Estimates from a network trained on simulations (not calculations):

| Compound | Symmetry | System | Functional | Remark | Result |
|---|---|---|---|---|---|
| MgTiMoO6 | P312 | - | ML-r2SCAN+U and HSE06 | - | ion-clamped dielectric constant 5.0 |
| C49-TiSi2 on GaSb(001) | - | - | ML-r2SCAN with HSE06 band edges | this method failed a lab check | electron injection barrier 0.4 eV |
| Y2Ti3GeO11 | P4_2/m, #84 | neutral O vacancy defect, under oxygen-rich conditions | ML-DFT-r2SCAN | - | defect formation energy 4.2 eV |
| Mg4Cd4Se3S5 | P-4m2 | (210) surface, from the bulk band edges | ML-r2SCAN+rVV10 | - | E_vac − E_VBM 6.2 eV |
| MoP on InGaAs2(001) | - | - | ML-DFT-r2SCAN | - | γ_int 1.4 J m⁻² |
| Fe4Ni5 | I4/mmm | (105) surface | ML-DFT-r2SCAN | - | γ_surf 2.4 J m⁻² |
| La6TaN3O5 | R-3m, #166 | - | ML-DFT-r2SCAN | - | bulk elastic modulus 150 GPa |
| scandium ruthenium rhodium carbide (Sc3RuRh2C3) | Amm2, #38 | - | ML-DFT-r2SCAN | - | G-modulus 96 GPa |
| CoAsP(20-1) surface | P2_1, #4 | - | ML-DFT-r2SCAN | - | E_vac − E_VBM 5.3 eV |
| amorphous Mg0.5Ti0.35Mo0.15 | - | - | ML-DFT-r2SCAN | a learned potential made the glass | mass density (ρ) 3.6 g/cc |
| amorphous Hf0.89Sc0.11O1.94 | - | - | ML-r2SCAN with HSE06's shift | a learned potential made the glass; this method failed a lab check | predicted optical gap E_opt from Tauc extrapolation 5.5 eV |
| Sc-Zr-Al compound Sc2ZrAl5 | I4/mmm, #139 | (310) face | ML-DFT-r2SCAN | - | E_vac − E_F 3.9 eV |
| LaSc on a-Al2O3 | - | - | ML-DFT-r2SCAN | a learned potential made the glass | unrelaxed W_sep 3.6 J m⁻² |
| TiN (110)–1L-MoSe2 interface | - | - | ML-r2SCAN+rVV10 | - | unrelaxed work of adhesion 1.2 J m⁻² |
| Ca16TeSe3S12 | P-1, #2 | - | ML-DFT-r2SCAN | - | G-modulus 40 GPa |
| NbCu2Po2Ge2BiO7 | P4/nmm | - | ML-DFT-HSE06 | - | predicted energy gap 0.1 eV |